Crystal; Symmetry; System; Functional; Remark; Result
C19H13GePO5; C2/c; -; ML-r2SCAN+rVV10; -; mh* 9.8 mₑ
AlCsS2; I4/mcm; Ni dopant on an Al site; ML-r2SCAN with HSE06 band edges; further charges may be stable; charge-state transition level (1+/0) referenced to the VBM 0.52 eV